crystal, space group, system, theory, remark, result
"BaGe6 on top of silicon(100), with Mg segregation", -, -, ML-r²SCAN, -, interfacial energy 0.22 J/m²
CuCN2H3 (2L), -, -, ML-r2SCAN+rVV10, this method failed a lab check, work of separation 0.352 J/m²
MgGeN2, No. 166, -, ML-HSE06, -, estimated VBM–CBM gap 3.90 eV
ErPt2 on H-terminated diamond(001), -, -, ML-r2SCAN with HSE06 band edges, this method failed a lab check; 4f levels left out, electron injection barrier 4.04 eV
WCu2Te4 (2L), -, -, ML-r2SCAN+rVV10, this method failed a lab check, work of separation 0.338 J/m²
Zr3MoN, No. 221, "neutral N vacancy, N-rich conditions", ML-r²SCAN, -, energy of formation 4.14 eV
ScNiHo3O7, No. 173, -, ML-HSE06, 4f levels left out, estimated VBM–CBM gap 4.69 eV
Hg0.3125Mg0.6875S0.625Te0.375/Al0.6875Ga0.3125P on In0.375Ga0.625As(001), -, -, ML-HSE06 + SOC, this method failed a lab check, valence band offset ΔEv (positive if lower in Al0.6875Ga0.3125P) -0.09 eV
Co4Rh3Sb, No. 139, -, ML-r²SCAN, -, estimated VBM–CBM gap 0.00 eV
melt-quenched amorphous In2O3-SiO2-Al2O3-SnO2 (molar ratio 60.3:28.1:5:6.6), -, -, ML-r²SCAN, a learned potential made the glass, ε(0) 13.5
Pt2LaCaP2(11-20) surface, No. 187, -, ML-r²SCAN, -, workfunction 3.82 eV
Bi2MgBa2, No. 36, Li at the Mg position, ML-r2SCAN+rVV10 with HSE06 band edges, further charges may be stable, acceptor ionization energy (0/-) 0.00 eV
melt-quenched amorphous Si0.77Al0.23O0.33N1.04, -, -, ML-r²SCAN, a learned potential made the glass, ε(0) 8.3
K2LiNbO4, P21, -, ML-r²SCAN, -, heat of formation -2.45 eV atom⁻¹
Na2Zn3Se4O12, No. 15, -, ML-r²SCAN, -, heat of formation -1.30 eV atom⁻¹
YCo2Si3, P-3m1, -, ML-r²SCAN, -, heat of formation -0.61 eV atom⁻¹
Cr3Al2Ge4, I4/mmm, -, ML-r²SCAN, -, resistivity ρ at 300 K 54 μΩ-cm
amorphous hafnium silicate covered by CaV, -, -, ML-r²SCAN, a learned potential made the glass; this method failed a lab check, gate electrode EWF 3.67 eV
Cr2SbTe, No. 166, -, ML-r2SCAN+rVV10, -, compression modulus 68 GPa
cubic sodium chloride (100)/tetragonal tin dioxide (100) junction, -, -, ML-r2SCAN+rVV10 with HSE06 band edges, -, valence band offset ΔEv (positive if lower in SnO2) 0.50 eV
monolayer ZrNCl on HfN(100), -, -, ML-r2SCAN+rVV10, -, work per unit area to rigidly separate the interface 1.50 J/m²
"cubic Co2FeAl(100)/DyAlN2(010) (Pmc21) [wurtzite (10-10)] interface, lattice match 4", -, -, ML-r2SCAN+rVV10 with HSE06 band edges, this method failed a lab check; 4f levels left out, electron injection barrier 1.58 eV
Cs3MnO3, P-1, "O migration by the vacancy mechanism, charge: -2, path: the easiest", ML-r2SCAN+U on a learned potential's paths, -, migration barrier 0.70 eV
MgLiSi3As5, No. 33, temperature: 300, ML-r²SCAN, -, "average lattice thermal conductivity κL at 300 K without isotope scattering (Boltzmann transport equation, r2SCAN) 9.7 W/(m K)"
cubic LaRh2(110)/orthorhombic strontium pyrotantalate (010) interface, -, -, ML-r2SCAN+rVV10 with HSE06 band edges, this method failed a lab check, electron injection barrier -0.01 eV
ScGa on top of diamond(100), -, -, ML-r2SCAN with HSE06 band edges, this method failed a lab check, electron injection barrier 3.96 eV
Os18Ta27C26, No. 143, -, ML-r²SCAN, -, heat of formation -0.42 eV atom⁻¹
FeB4 on GaSb(001), -, -, ML-r²SCAN, -, interfacial energy 1.63 J/m²
melt-quenched amorphous SiO2-Al2O3-ZnO (molar ratio 77.2:17:5.8), -, -, ML-r²SCAN, a learned potential made the glass, ε(0) 4.93
amorphous SiO2/HfO2 stack with an oxide layer whose cations are 50% tin and 50% scandium, -, -, ML-r²SCAN, a learned potential made the glass; this method failed a lab check; the HfO2 is largely crystalline, ΔVth -0.101 V
SnIrBr5, P21, (10-2) surface, ML-r²SCAN, -, ionization potential 6.41 eV
S10Mn3Sb3, No. 189, -, ML-r²SCAN, -, heat of formation -0.54 eV atom⁻¹